# Estimates from a network trained on simulations for possibly hypothetical materials

1. BaPd15Sn4 (P4/mmm): ML-r²SCAN estimated band-gap energy (incl. SOC) 0.0 eV
2. monoclinic strontium calcium molybdenum oxide (Sr₂CaMoO₆) (#12): ML-r²SCAN estimated band-gap energy (incl. SOC) 2.7 eV